Calculated results with some random noise added

Within approximate HSE06, Bi on Si's site next to N on Si's site in c-Si is found to have a binding energy of the 0 complex of 1.75 eV. Within approximate HSE06, a nearest-neighbor pair of a hydrogen atom at an interstitial site and a hydrogen interstitial in rutile GeO2 is found to have a fixed-charge binding energy for H_i(+1) + H_i(+1) → H_i–H_i(+2) of -0.25 eV.